# Approximate values from a learned model for possibly hypothetical materials (not calculations)

We ran ML-DFT-r2SCAN on SrCa₄MoAtN₅ (P-4, tetragonal) and found that its ρ is 4.25 g/cm^3.
We ran ML-DFT-r2SCAN on intermetallic Mg₈RuNi₂ (Immm, orthorhombic) and found that its ρ is 3.63 g/cm^3.
We ran ML-DFT-r2SCAN on Ta6Ge (P3) and found that its ρ is 15.6 g/cm^3.
When Ir₅Po₃ (P2₁, monoclinic) is calculated with ML-r²SCAN+rVV10, the ρ is 15.2 g/cm^3.
We ran ML-DFT-r2SCAN on LiAgPuS3 (C2) and found that its ρ is 5.89 g/cm^3.
When intermetallic Ag₄Zn (I4/m, tetragonal) is calculated with ML-DFT-r2SCAN, the ρ is 10.0 g/cm^3.
When Sb₅Se (Cm, monoclinic) is calculated with ML-DFT-r2SCAN, the ρ is 6.37 g/cm^3.
When K3Sr2AgO6 (C2/m) is calculated with ML-DFT-r2SCAN, the ρ is 4.12 g/cm^3.